ML-r²SCAN gives Zr15Al3Zn4In(2 0 -1) [C2/m] a γ_surf of 1.77 J m⁻².

ML-r2SCAN on a learned potential's paths gives Tl migration by the vacancy mechanism in Li2TlPS4 [I-42m] (charge: 1, path: the easiest) an Em of 0.76 eV.

an ML model of a learned potential predicts that a-S0.66Se0.16Sb0.08Ga0.06Si0.04 has a ρ of 2.90 g/cm^3.

ML-r2SCAN+rVV10 with HSE06 band edges predicts that Na (110) in contact with YTaO4 (010) has a Schottky barrier Φn of 0.49 eV.